Note: every value here is a machine-learned estimate of the named method's result; none was calculated or measured. Some random noise has been added.

According to ML-predicted r²SCAN+rVV10, the relaxed film-substrate work of separation for Rh (001) in contact with Sc₂O₃ (110) (bixbyite type) across an interface containing H at 1.00 monolayer coverage (remark: this method failed a lab check: a work of adhesion's change between two substrates) equals about 1.0 J/m².
Within ML-predicted DFT-r2SCAN, the interface segregation energy (referenced to the dopant inside the semiconductor, negative if the best interface site attracts it) for an interstitial vanadium atom in the interfacial region of TaGe₂/Si (110) (remark: an idealized interface) comes to -2.4 eV.
With exchange and correlation described by ML-predicted DFT-HSE06, the complex binding energy for neutral defects (positive means attraction) for a selenium-for-arsenic substitution neighboring a sodium-for-aluminum substitution in B3 AlAs is 2.80 eV.
In the ML-predicted DFT-HSE06 description of the V_In-Te_P complex in zinc-blende indium(III) phosphide, the pair binding energy (neutral defects, energy released on pairing) is 1.74 eV.
For the Au (111)/KCl (001) (rock salt type) stack with 6.9 atoms of Cl per square nanometre between the layers (remark: not checked against measurements), we find the ML-predicted DFT-r2SCAN impurity-modified work of separation to be about 0.21 J/m².
The short answer is that the ML-predicted DFT-HSE06 E$_{bind}$ (positive if bound) for neutral defects for the F-Li pair (F$_{\mathrm{i}}$–Li$_{\mathrm{Ge}}$) in α-Ge is 1.6 eV.
